# Values estimated by a neural network for possibly hypothetical materials

Task: estimate the ML-BEEF-vdW, on RPBE's structures result for the (110) face of Nb$_3$Sn (niobium stannide) in Pm$\bar{3}$n, no. 223.
Answer: O adsorption energy (BEEF-vdW) -2.57 eV

Q: What does ML-r2SCAN with HSE06's shift give for non-crystalline HfO$_2$-Nb$_2$O$_5$-Y$_2$O$_3$-La$_2$O$_3$ (molar ratio 84.4:6.9:5.2:3.5) (remark: a learned potential made the glass; this method failed a lab check)?
A: The predicted Tauc-plot optical bandgap is 4.55 eV.

Q: What does ML-r2SCAN give for Cs$_2$MgAsAu in P4/nmm, no. 129?
A: The electronic contribution to the dielectric constant from r2SCAN is 6.94.

Task: estimate the ML-r2SCAN on a learned potential's paths result for migration of the yttrium vacancy in YIn$_5$ in Cmmm, no. 65 (path: the easiest).
Answer: diffusion barrier 1.72 eV